Estimates for ideal, clean interfaces

strontium(111)/dinickel boride (112) stack
functional: estimated r2SCAN+rVV10
remark: this method has passed no lab check, and failed one on pairs that react
W_sep: 2.64 J m⁻²